Calculated results with some random noise added

monoclinic ZrO2, La substituting for Zr next to Hf substituting for Zr by approximate HSE06 -> energy of the 0/-1 transition above the valence band top 0.61 eV
monoclinic Ga2O3, Sn_Ga substitutional defect adjacent to substitutional Hf on the Ga site by approximate HSE06 (remark: at or just beyond a band edge in HSE06) -> transition level above valence band (+2/0) 4.45 eV
monoclinic HfO2 (P21/c), Ba_Hf-In_Hf complex by approximate HSE06 (remark: the host may rearrange around Ba_Hf–In_Hf(-1)) -> energy of the -1/-3 transition above the valence band top 2.28 eV
bixbyite In2O3 (Ia-3), C at a site normally held by O adjacent to H at an interstitial site by approximate HSE06 (remark: C_O–H_i(+7) may not be converged; the host may rearrange around C_O–H_i(+5); C_O–H_i(+5) may not be converged) -> thermodynamic charge transition level (+7/+5) from the valence band 0.88 eV